Please note that all values here are machine-learned estimates of the indicated method's results, not actual calculations or measurements. Some random noise has been added.

What does surrogate r2SCAN give for the interfacial dopant segregation energy of one N atom in place of a host Si atom at an interface site in the Sn<sub>0.6</sub>Zn<sub>0.4</sub>O<sub>1.6</sub>/Si(001) stack (remark: an idealized interface; a learned potential made the glass)? about -1.5 eV.
The predicted E_bind for neutral defects (positive = bound) for a Cl(i)-Hf(i) pair in α-germanium, using surrogate HSE06, is 0.70 eV.
In the surrogate HSE06 description of a complex of one vacancy and three Bi and one Ga on adjoining lattice sites in diamond cubic Si (Fd-3m), the total binding energy (neutral cluster relative to all its separate neutral parts, positive if bound) is about 6.30 eV.
Surrogate HSE06 puts the binding energy (positive if they attract) (between neutral defects) for W on Si's site next to interstitial F in zinc-blende SiGe (F-43m, an ordered alloy) at 1.5 eV.
Evaluating the best-site segregation energy for interstitial Cr at the buried interface of Tm<sub>0.7</sub>Al<sub>0.3</sub>O<sub>0.91</sub>N<sub>0.39</sub>-covered SiGe<sub>3</sub>(001) (remark: an idealized interface; a learned potential made the glass) with surrogate r2SCAN gives -4.9 eV.
The value we adopt for the surrogate r2SCAN bulk-to-interface segregation energy of the H interstitial at the buried interface of Pt-covered Ge(110) (remark: an idealized interface) is -0.8 eV.
System: W-terminated WC(0001) (tungsten carbide type) coated with Ag(111), with C at a coverage of 0.43 ML at the boundary (remark: not checked against measurements); functional: surrogate r2SCAN; work of separation after relaxation: 2.3 J/m2.
As for Pt<sub>3</sub>Sn(111) on O-terminated PdCoO<sub>2</sub>(0001) (delafossite type) with O impurities at 9.0e14 cm⁻² where the two meet (remark: not checked against measurements), the relaxed separation work (lower of the values for leaving the impurity on the film or on the substrate) with surrogate r2SCAN comes out at 0.78 J/m2.
Density functional theory with surrogate r2SCAN puts the segregation energy for an interstitial Zn atom at an interface site in the PdGe (MnP type)/Si(001) stack (remark: an idealized interface) at -2.1 eV.
The surrogate HSE06 prediction for the complex binding energy for neutral pair from neutral constituents (isolated defects minus complex) of a pair made of a carbon substitutional and interstitial nickel in Ge is 0.2 eV.
The surrogate HSE06 data give the incremental binding energy (separate cluster and interstitial minus the combined complex, all neutral) for a vacancy with three In on neighbouring lattice sites in Ge after capturing a single Fe interstitial as 1.9 eV.
